Output of a DFT surrogate for known or invented materials

Calculations on amorphous Fe51Ti49 oxide with ML-r2SCAN with HSE06's shift (remark: a learned potential made the glass; this method failed a lab check) yield an estimated Tauc band gap of 3.91 eV.
With ML-r2SCAN with HSE06's shift, we obtain for glassy In–Si–Se (57 at.% In, 29 at.% Si and 14 at.% Se) (remark: a learned potential made the glass; this method failed a lab check) an estimated Tauc band gap of 0.47 eV.
With ML-r2SCAN with HSE06's shift, we obtain for amorphous Zn73Ba19B8 oxynitride with 6% N (remark: a learned potential made the glass; this method failed a lab check) an estimated Tauc band gap of 2.63 eV.
With ML-r2SCAN with HSE06's shift, we obtain for glassy Ta$_{0.65}$Al$_{0.25}$Ba$_{0.1}$O$_{x}$ (remark: a learned potential made the glass; this method failed a lab check) an estimated Tauc band gap of 4.83 eV.
Calculations on glassy Nb$_{0.55}$Te$_{0.45}$O$_{x}$ with ML-r2SCAN with HSE06's shift (remark: a learned potential made the glass; this method failed a lab check) yield an estimated Tauc band gap of 3.70 eV.
Calculations on amorphous Sb33Te56Se11 with ML-r2SCAN with HSE06's shift (remark: a learned potential made the glass; this method failed a lab check) yield an estimated Tauc band gap of 0.67 eV.
Calculations on glassy Y-Al-O-N (cation ratio Y:Al = 78:22, N/(N+O) = 0.64) with ML-r2SCAN with HSE06's shift (remark: a learned potential made the glass; this method failed a lab check) yield an estimated Tauc band gap of 3.03 eV.
With ML-r2SCAN with HSE06's shift, we obtain for amorphous Si87Zr7B6 oxide (remark: a learned potential made the glass; this method failed a lab check) an estimated Tauc band gap of 6.40 eV.
With ML-r2SCAN with HSE06's shift, we obtain for glassy zirconium germanium oxide (Ge/(Zr+Ge) = 0.12) (remark: a learned potential made the glass; this method failed a lab check) an estimated Tauc band gap of 5.10 eV.
Calculations on glassy Ge–Te–S (20 at.% Ge, 73 at.% Te and 7 at.% S) with ML-r2SCAN with HSE06's shift (remark: a learned potential made the glass; this method failed a lab check) yield an estimated Tauc band gap of 0.65 eV.
With ML-r2SCAN with HSE06's shift, we obtain for amorphous Si39Ga35W26 oxynitride with 47% N (remark: a learned potential made the glass; this method failed a lab check) an estimated Tauc band gap of 3.50 eV.
With ML-r2SCAN with HSE06's shift, we obtain for glassy Ge–As–Se–S (24 at.% Ge, 35 at.% As, 16 at.% Se and 25 at.% S) (remark: a learned potential made the glass; this method failed a lab check) an estimated Tauc band gap of 1.30 eV.
With ML-r2SCAN with HSE06's shift, we obtain for amorphous Si56B26La14Al4 oxynitride with 42% N (remark: a learned potential made the glass; this method failed a lab check) an estimated Tauc band gap of 4.95 eV.
Calculations on glassy aluminum scandium oxide (Sc/(Al+Sc) = 0.22) with ML-r2SCAN with HSE06's shift (remark: a learned potential made the glass; this method failed a lab check) yield an estimated Tauc band gap of 5.93 eV.
Calculations on amorphous As27Ge11S62 with ML-r2SCAN with HSE06's shift (remark: a learned potential made the glass; this method failed a lab check) yield an estimated Tauc band gap of 2.27 eV.
With ML-r2SCAN with HSE06's shift, we obtain for glassy Hf-Si-O-N (cation ratio Hf:Si = 54:46, N/(N+O) = 0.2) (remark: a learned potential made the glass; this method failed a lab check) an estimated Tauc band gap of 4.48 eV.
With ML-r2SCAN with HSE06's shift, we obtain for amorphous Zn41Si31Au23Zr5 oxide (remark: a learned potential made the glass; this method failed a lab check) an estimated Tauc band gap of 3.72 eV.
Calculations on glassy Si$_{0.71}$La$_{0.17}$K$_{0.08}$Mg$_{0.04}$O$_{x}$ with ML-r2SCAN with HSE06's shift (remark: a learned potential made the glass; this method failed a lab check) yield an estimated Tauc band gap of 6.53 eV.
Calculations on glassy Hf$_{0.66}$Si$_{0.23}$Li$_{0.11}$O$_{x}$ with ML-r2SCAN with HSE06's shift (remark: a learned potential made the glass; this method failed a lab check) yield an estimated Tauc band gap of 5.75 eV.
Calculations on amorphous Hf55Ba24Al21 oxynitride with 49% N with ML-r2SCAN with HSE06's shift (remark: a learned potential made the glass; this method failed a lab check) yield an estimated Tauc band gap of 3.31 eV.
Calculations on glassy Nb-Sc-O-N (cation ratio Nb:Sc = 52:48, N/(N+O) = 0.5) with ML-r2SCAN with HSE06's shift (remark: a learned potential made the glass; this method failed a lab check) yield an estimated Tauc band gap of 3.05 eV.
With ML-r2SCAN with HSE06's shift, we obtain for glassy Sn–Ge–Si (19 at.% Sn, 28 at.% Ge and 53 at.% Si) (remark: a learned potential made the glass; this method failed a lab check) an estimated Tauc band gap of 0.71 eV.
Calculations on amorphous P48Hf42Co10 oxide with ML-r2SCAN with HSE06's shift (remark: a learned potential made the glass; this method failed a lab check) yield an estimated Tauc band gap of 5.42 eV.
Calculations on amorphous Zr58N42 oxide with ML-r2SCAN with HSE06's shift (remark: a learned potential made the glass; this method failed a lab check) yield an estimated Tauc band gap of 4.15 eV.